Crystal	Space group	Functional	Shear modulus [GPa]
Sc3Cu4Mo4	Immm	ML-r2SCAN	56
Ba9Ga2Si6N16	P63mc	ML-r2SCAN	48
orthorhombic Y6Ta2VC9	Pnma, orthorhombic	ML-r2SCAN	101
monoclinic YSb2AsO9	P21/c, monoclinic	ML-r2SCAN	87
tetragonal La2Co3NiAs5	P-4m2, tetragonal	ML-r2SCAN	62
tetragonal V3Pd2Cu	P4/mmm, tetragonal	ML-r2SCAN	72
orthorhombic HgCd2Te3	Cmc21, orthorhombic	ML-r2SCAN	14
tetragonal Ni4RhPt3	P4/mmm, tetragonal	ML-r2SCAN	99
IrRu2Au12	Pmc21	ML-r2SCAN	30
trigonal CuFeTeS	P3m1, trigonal	ML-r2SCAN	19
Co7ZnSe2	I4/mmm	ML-r2SCAN	47
orthorhombic La3Cu4Ag4	Immm, orthorhombic	ML-r2SCAN	15
hexagonal Zr5NiSb3	P63/mcm, hexagonal	ML-PBEsol	70
orthorhombic GeSi8Se7	Pmma, orthorhombic	ML-r2SCAN	18
TaSc2Hf2TiN6	C2/m	ML-r2SCAN	182
orthorhombic BaHg2F6	Pnma, orthorhombic	ML-r2SCAN+U	17